Calculated results with some random noise added

beta-silicon nitride in P63/m, P-C pair (P_Si–C_N) by approximate DFT-HSE06 => binding energy (positive if they attract) (C_N(-1) + P_Si(+1) → C_N–P_Si(0)) 1.47 eV
wurtzite GaN in P63mc, Li on Ga's site next to interstitial H by approximate DFT-HSE06 => binding energy (positive if they attract) (Li_Ga(-2) + H_i(+1) → Li_Ga–H_i(-1)) 2.73 eV
α-quartz silica, Cu-Ga pair (Cu_i–Ga_Si) by approximate DFT-HSE06 => binding energy (positive if they attract) (Fermi level at the valence band's top) 1.76 eV
3C-silicon carbide in F-43m, H-O pair (H_i–O_C) by approximate DFT-HSE06 => binding energy (positive if they attract) (O_C(+2) + H_i(-1) → O_C–H_i(+1)) 2.03 eV
c-indium oxide, Mo-Hf pair (Mo_In–Hf_In) by approximate DFT-HSE06 => binding energy (positive if they attract) (Hf_In(+1) + Mo_In(+1) → Hf_In–Mo_In(+2)) -0.41 eV
zinc-blende gallium arsenide, Te-Te pair (Te_As–Te_As) by approximate DFT-HSE06 => binding energy (positive if they attract) (Fermi level at the valence band's top) -0.17 eV
diamond (carbon), As-Al pair (As_C–Al_C) by approximate DFT-HSE06 => binding energy (positive if they attract) (Al_C(+1) + As_C(+1) → Al_C–As_C(+2)) 0.13 eV
β-gallium oxide in C2/m, N-Fe pair (N_O–Fe_Ga) by approximate DFT-HSE06 => binding energy (positive if they attract) (Fe_Ga(0) + N_O(0) → Fe_Ga–N_O(0)) 0.44 eV
ZrSiO4 in I41/amd, F on O's site next to F on O's site by approximate DFT-HSE06 => binding energy (positive if they attract) (Fermi level at the valence band's top) -0.07 eV
wurtzite zinc oxide in P63mc, N-Li pair (N_O–Li_Zn) by approximate DFT-HSE06 (remark: a level of Li_Zn(0) may be missing; Li_Zn probably holds its hole too weakly here) => binding energy (positive if they attract) (between neutral defects) 0.63 eV
monoclinic zirconia in P21/c, N-Ca pair (N_O–Ca_Zr) by approximate DFT-HSE06 (remark: the host may rearrange around Ca_Zr(0); the host may rearrange around N_O(+3)) => binding energy (positive if they attract) (Ca_Zr(0) + N_O(+3) → Ca_Zr–N_O(+3)) 2.66 eV
tetragonal hafnium silicate (HfSiO4) in I41/amd, Si-Si pair (Si_Hf–Si_Hf) by approximate DFT-HSE06 => binding energy (positive if they attract) (Si_Hf(-1) + Si_Hf(-1) → Si_Hf–Si_Hf(-2)) 2.79 eV
wurtzite aluminum nitride in P63mc, Li-Ca pair (Li_Al–Ca_Al) by approximate DFT-HSE06 (remark: the host may rearrange around Ca_Al–Li_Al(+2)) => binding energy (positive if they attract) (Ca_Al(+1) + Li_Al(+1) → Ca_Al–Li_Al(+2)) 1.08 eV
hexagonal boron nitride, C-Al pair (C_N–Al_B) by approximate DFT-HSE06 => binding energy (positive if they attract) (Al_B(0) + C_N(+1) → Al_B–C_N(+1)) 0.56 eV
monoclinic HZO (HfZrO4) in Pc, Si-N pair (Si_Hf–N_O), alloy in an ordered configuration by approximate DFT-HSE06 (remark: N_O–Si_Hf(+7) may not be converged; the host may rearrange around N_O(+5); N_O(+5) may not be converged) => binding energy (positive if they attract) (N_O(+5) + Si_Hf(+1) + h⁺ → N_O–Si_Hf(+7)) 3.27 eV
monoclinic IGZO (InGaZnO4) in P2/m, Sn-Ga pair (Sn_In–Ga_Zn), alloy in an ordered configuration by approximate DFT-HSE06 => binding energy (positive if they attract) (Fermi level at the conduction band's bottom) -0.52 eV